Values estimated by a neural network for materials that may not exist (not first-principles results):

## Mg$_{2}$NiZn$_{3}$ in P6$_{3}$/mmc
ML-r²SCAN results
reflectivity at 450 nm: 66.4 %

## Ru2Be3Ge in P4/mmm
ML-r²SCAN results
ω$_{p}$,max: 6.47 eV

## WPt$_{6}$Ni in P4/mmm
ML-r²SCAN results
ε$_{2}$ at 633 nm: 41.1

## AuMnGaSe3 in Cm
ML-r²SCAN results
Poisson's ratio: 0.360